1. β-Al1.25In0.5Ga0.25O3/β-Al1.5In0.25Ga0.25O3 on β-Al0.5In0.25Ga1.25O3(001): an ML model of a dielectric-dependent hybrid + spin-orbit coupling (remark: this method failed a lab check) electron barrier from the first layer into the second 0.40 eV
2. Ta with Au in solid solution (550 K): ML-r2SCAN free energy of segregation to grain boundaries -0.55 eV